Estimates, from a fitted model

For each compound: ML-estimated elastic constant C13 [GPa]; ML-estimated Debye temperature [kelvins]; ML-estimated thermal conductivity λ [W/(m K)]; ML-estimated average atomic volume [Å³ per atom]
LiGdF4, 57 364 4.30 12.32
CuClF, 20 241 2.24 16.46
Mn0.98Zn0.01Ca0.01C0.94Se0.06O3, 74 503 3.40 10.59
Mo5SiP2 (I4/mcm, #140), 180 460 15.2 14.12
B1.9503Pt0.0197Ti, 100 1167 104 8.58
Li2Be2Ge2O7, 60 593 5.7 10.31
Bi0.2Tl0.8, 31 84.6 17.0 29.5
YVNi2B2, 110 529 17.8 11.96
InCu4Ag6, 90 238 155 15.46
Fe5SnB2, 110 447 10.9 11.05
Si3N8, 54 784 37.9 11.84
Dy2Zn6In3Co9, 76 318 13.0 15.18
Mn0.98Sr0.0085Ba0.0015Ca0.01CO3, 75 522 3.77 10.43
InAsO4, 76 395 10.6 12.81
Gd0.9La0.1, 21 169 6.1 33.4